Surrogate-model predictions

Compound & Functional & Remark & Work of separation [J/m²] \\
\hline
I41/amd TiO2(101) on R-3m RbSmO2(10-14) & ML-r2SCAN+rVV10 & - & 1.11 \\
film of tetragonal NbRu(110) on cubic Laves phase MgCu₂(100) & ML-r2SCAN+rVV10 & - & 3.36 \\
film of cubic ZrB₁₂(111) on hexagonal AlB₂(0001) & ML-r2SCAN+rVV10 & - & 4.85 \\
film of cubic CoSi(111) on hexagonal Mg(101̄0) & ML-r2SCAN+rVV10 & - & 2.75 \\
film of NaCl-type InTe(100) on tetragonal MgF₂(100) & ML-r2SCAN+rVV10 & this method failed a lab check: work of separation & 0.24 \\
Rh(111) on MoO2(010) (tugarinovite structure) & ML-r2SCAN+rVV10 & this method has passed no lab check, and failed one on pairs that react & 1.96 \\
Nb(110) bonded to W₂C(111) & ML-r2SCAN+rVV10 & this method has passed no lab check, and failed one on pairs that react & 4.32 \\
film of tetragonal MoO₂(101) on cubic ZnSe(110) & ML-r2SCAN+rVV10 & this method failed a lab check: work of separation & 0.76 \\
Pm-3m ZrRu(110) on R-3m KLaTe2(10-14) & ML-r2SCAN+rVV10 & this method failed a lab check: work of separation & 1.45 \\
film of hexagonal MoP(101̄1) on orthorhombic CaTi₂O₄(010) & ML-r2SCAN+rVV10 & - & 2.24 \\
P6/mmm TiB2(0001) on P63/mmc Zn(0001) & ML-r2SCAN+rVV10 & - & 3.37 \\
film of hexagonal LaGa₂(101̄2) on body-centered cubic Mo(100) & ML-r2SCAN+rVV10 & - & 3.78 \\
film of triclinic HfZrO₄(101) [baddeleyite (-101)] on tetragonal K₂PtCl₄(201) & ML-r2SCAN+rVV10 & - & 0.52 \\
film of cubic YSe(100) on tetragonal ZnGeAs₂(100) & ML-r2SCAN+rVV10 & this method failed a lab check: work of separation & 1.3 \\
film of tetragonal Zr₂Ni(110) on cubic Ca(111) & ML-r2SCAN+rVV10 & - & 2.01 \\
Pm-3m TmIn3(110) on Pm-3m Po(100) & ML-r2SCAN+rVV10 & - & 1.33 \\